Formula & Symmetry & Method & Result \\
\hline
Bi$_{5}$As$_{3}$Sb$_{2}$ & Imm2, orthorhombic & ML-DFT-r2SCAN & G-modulus 23.5 GPa \\
Ba$_{2}$Zn(BO$_{3}$)$_{2}$ & R$\bar{3}$m, rhombohedral & ML-DFT-r2SCAN & optical dielectric constant 3.44 \\